# Properties predicted by machine learning for possibly hypothetical materials (not first-principles results)

When amorphous Lu-doped SiO₂ (5 cation % Lu) is calculated with ML-r²SCAN (remark: a learned potential made the glass), the static dielectric constant is 4.16. When amorphous Al31B27Si23Ba19 oxide is calculated with ML-r²SCAN (remark: a learned potential made the glass), the static dielectric constant is 7.18. We ran ML-r²SCAN on a-Mg₃₅.₃Y₁₆.₆O₂₄.₁N₂₄.₁ (remark: a learned potential made the glass) and found that its static dielectric constant is 15.6. We ran ML-r²SCAN on a-Zn-Ge-Ga-O (cation ratio Zn:Ge:Ga = 47:36:17) (remark: a learned potential made the glass) and found that its static dielectric constant is 10.8. We ran ML-r²SCAN on a-Hf-Si-Mg-O (cation ratio Hf:Si:Mg = 52:41:7) (remark: a learned potential made the glass) and found that its static dielectric constant is 10.7. When a-Hf-Al-Ta-O (cation ratio Hf:Al:Ta = 66:21:13) is calculated with ML-r²SCAN (remark: a learned potential made the glass), the static dielectric constant is 17.2. When a-Li-Zn-Al-Ta-O (cation ratio Li:Zn:Al:Ta = 52:26:12:10) is calculated with ML-r²SCAN (remark: a learned potential made the glass), the static dielectric constant is 11.3. We ran ML-r²SCAN on a-Ta-Si-La-O (cation ratio Ta:Si:La = 57:29:14) (remark: a learned potential made the glass) and found that its static dielectric constant is 13.5. When a-La-P-O (cation ratio La:P = 58:42) is calculated with ML-r²SCAN (remark: a learned potential made the glass), the static dielectric constant is 15.1. We ran ML-r²SCAN on a-Na-W-Sn-Si-O (cation ratio Na:W:Sn:Si = 42:22:18:18) (remark: a learned potential made the glass) and found that its static dielectric constant is 8.7. When a-Ta₃₃.₂O₃₄.₈N₃₂.₁ is calculated with ML-r²SCAN (remark: a learned potential made the glass), the static dielectric constant is 25.9. When a-Si₀.₂₅₆B₀.₄₃N₀.₃₁₄:H (14 at.% H, ρ = 2.616 g/cm³) is calculated with ML-r²SCAN (remark: a learned potential made the glass), the static dielectric constant is 12.4. When a-Hf₂₉.₉Mg₄.₄Al₂.₆O₅₃N₁₀.₁ is calculated with ML-r²SCAN (remark: a learned potential made the glass), the static dielectric constant is 19.6. We ran ML-r²SCAN on amorphous K/Si-doped HfO₂ (8 cation % K and 4 cation % Si) (remark: a learned potential made the glass) and found that its static dielectric constant is 17.1. When amorphous silver-selenium (18 at.% Ag and 82 at.% Se) is calculated with ML-r²SCAN (remark: a learned potential made the glass), the static dielectric constant is 17.4. When a-Hf₂₁.₄Zr₅.₅La₅.₅Al₄.₄O₅₁.₈N₁₁.₄ is calculated with ML-r²SCAN (remark: a learned potential made the glass), the static dielectric constant is 21.4. When amorphous Sc-doped Ta₂O₅ (18 cation % Sc) is calculated with ML-r²SCAN (remark: a learned potential made the glass), the static dielectric constant is 18.7. When a-In-W-Ga-O (cation ratio In:W:Ga = 66:20:14) is calculated with ML-r²SCAN (remark: a learned potential made the glass), the static dielectric constant is 15.8. When amorphous germanium-antimony-selenium (37 at.% Ge, 45 at.% Sb and 18 at.% Se) is calculated with ML-r²SCAN (remark: a learned potential made the glass), the static dielectric constant is 32.5. When amorphous Hf56Zr33Si5Ti6 oxide is calculated with ML-r²SCAN (remark: a learned potential made the glass), the static dielectric constant is 20.1. When a-Ti-Ta-La-O (cation ratio Ti:Ta:La = 46:39:15) is calculated with ML-r²SCAN (remark: a learned potential made the glass), the static dielectric constant is 24.5. We ran ML-r²SCAN on amorphous Al/Zr-doped HfO₂ (9 cation % Al and 8 cation % Zr) (remark: a learned potential made the glass) and found that its static dielectric constant is 18.8. When amorphous Zn48Se24Te28 is calculated with ML-r²SCAN (remark: a learned potential made the glass), the static dielectric constant is 15.0. When amorphous Ta-doped K₂O (11 cation % Ta) is calculated with ML-r²SCAN (remark: a learned potential made the glass), the static dielectric constant is 10.5.